ML-r2SCAN meta-GGA predicts that Zr₂PtNi [P2₁/m] has a resistivity ρ at 300 K of 31.3 micro-ohm cm.
ML-r²SCAN+rVV10 predicts that HgCd3Te4 [Pmn21] has a conduction-band effective mass of 0.078 m0.
ML-r2SCAN meta-GGA gives Mg8Ga4SnBi2Sb5 [P321] a formation energy per atom of -0.25 eV/atom.
ML-r²SCAN and r²SCAN+rVV10 predicts that SrYNaTe₂Se [Cmcm] has a clamped-ion dielectric permittivity ε(∞) of 6.31.